{"formula": "Li₇TaO₆", "sg": "No. 146", "case": "Be(Ta) center", "xc": "ML-HSE06 hybrid DFT", "remark": "further charges may be stable", "acceptor ionization energy (0/-1) [eV]": 1.41}
{"formula": "NaCd₂Si₇Sb₃As₃ (011̄)", "sg": "No. 2", "case": "from the bulk band edges", "xc": "ML-r2SCAN meta-GGA", "ionisation energy [eV]": 4.61}
{"formula": "Ra₂TeF₂", "sg": "No. 139", "xc": "ML-r2SCAN+rVV10", "CBM effective mass [m_0]": 0.51}
{"formula": "Y", "sg": "No. 194", "case": "dilute Ba solute", "xc": "ML-r2SCAN meta-GGA", "solution energy E_sol (elemental solute reference) [eV]": 1.00}
{"formula": "ScFePt", "sg": "Imma", "case": "neutral Fe vacancy, Fe-rich", "xc": "ML-r2SCAN meta-GGA", "formation energy E_f [eV]": 1.59}
{"formula": "CsNpTaO₆", "sg": "No. 74", "xc": "ML-HSE06 hybrid DFT", "predicted E_g [eV]": 3.43}
{"formula": "Ba₂Y₂NiF₁₂", "sg": "No. 2", "xc": "ML-r2SCAN+U", "m_h* [m_0]": 29.1}
{"formula": "Pr₂(HPO₃)₃·H₂O", "sg": "No. 14", "case": "Zr(Pr) center", "xc": "ML-r2SCAN with HSE06 band edges", "remark": "further charges may be stable; 4f levels left out", "ε(+1/0) − E_v [eV]": 5.02}
{"formula": "Zn₀.₉₃₇₅Mg₀.₀₆₂₅S₀.₁₈₇₅Se₀.₈₁₂₅/In₀.₅Al₀.₂₅Ga₀.₂₅P on AlAs(001)", "xc": "ML-HSE06+SOC", "remark": "this method failed a lab check", "valence-band offset (Zn₀.₉₃₇₅Mg₀.₀₆₂₅S₀.₁₈₇₅Se₀.₈₁₂₅ minus In₀.₅Al₀.₂₅Ga₀.₂₅P) [eV]": -0.41}
{"formula": "Zr₂ON₂", "sg": "No. 1", "case": "N(O) center, in the growth that favours it most", "xc": "ML-r2SCAN with HSE06 band edges", "remark": "further charges may be stable", "formation energy with the Fermi level at midgap [eV]": 0.74}
{"formula": "LaBiCdO2F4", "sg": "I4mm", "case": "(001) surface", "xc": "ML-r2SCAN+rVV10", "ionisation energy [eV]": 6.21}
{"formula": "W", "sg": "Pm-3n", "case": "dilute Sr solute", "xc": "ML-r2SCAN meta-GGA", "solution energy E_sol (elemental solute reference) [eV]": 6.52}
{"formula": "P2/c LuTaO4(010) on Cmc21 Bi2GeO5(110)", "xc": "ML-r2SCAN+rVV10 with HSE06 band edges", "valence-band offset (LuTaO₄ minus Bi₂GeO₅) [eV]": -1.32}
{"formula": "LaCuTeS", "sg": "P21/c", "xc": "ML-r2SCAN+rVV10", "mean linear CTE at 300 K [×10⁻⁶ K⁻¹]": 12.9}
{"formula": "β-(Al₀.₆₂₅Ga₀.₃₇₅)₂O₃/β-(In₀.₁₂₅Ga₀.₈₇₅)₂O₃ on β-Al₁.₂₅Ga₀.₇₅O₃(001)", "xc": "an ML model of a dielectric-dependent hybrid+SOC", "remark": "this method failed a lab check", "valence-band offset (β-Al₁.₂₅Ga₀.₇₅O₃ minus β-In₀.₂₅Ga₁.₇₅O₃) [eV]": -0.28}
{"formula": "MgNb₂Ga (101)", "sg": "No. 123", "xc": "ML-BEEF-vdW, on RPBE's structures", "E_ads(H) from BEEF-vdW [eV]": -0.86}
{"formula": "Ba2Pb6O13", "sg": "C2/m", "case": "(100) surface, from the bulk band edges", "xc": "ML-r2SCAN+U", "ionisation energy [eV]": 5.34}
{"formula": "Ag", "sg": "No. 194", "case": "dilute W solute", "xc": "ML-r2SCAN meta-GGA", "solution energy E_sol (elemental solute reference) [eV]": 3.33}
{"formula": "β-(Al₀.₃₇₅Ga₀.₆₂₅)₂O₃/β-Al₁.₂₅In₀.₂₅Ga₀.₅O₃ on β-Ga₂Te₃(001)", "xc": "an ML model of a dielectric-dependent hybrid+SOC", "remark": "this method failed a lab check", "valence-band offset (β-Al₀.₇₅Ga₁.₂₅O₃ minus β-Al₁.₂₅In₀.₂₅Ga₀.₅O₃) [eV]": 0.21}
{"formula": "hexagonal WC(101̄0) on orthorhombic SrTa₂O₆(001)", "xc": "ML-r2SCAN+rVV10", "remark": "this method failed a lab check", "separation work [J m⁻²]": 0.97}
{"formula": "PbHg₆Al₈Te₂₀", "sg": "No. 82", "xc": "ML-HSE06 hybrid DFT", "predicted E_g [eV]": 0.85}
{"formula": "Ca₃Au₄Zn₂", "sg": "No. 12", "xc": "ML-r2SCAN meta-GGA", "E_form [eV/atom]": -0.70}
{"formula": "RbInH₄", "sg": "No. 88", "xc": "ML-r2SCAN meta-GGA", "CBM effective mass [m_0]": 0.65}
{"formula": "Na₆Ta₂Ag₃SbO₁₂", "sg": "No. 2", "xc": "ML-r2SCAN meta-GGA", "predicted E_g [eV]": 1.93}